According to ML-HSE06, the (110) surface of MgTe (F-43m) (from the bulk band edges) has an ionization potential (IP) of 6.41 eV.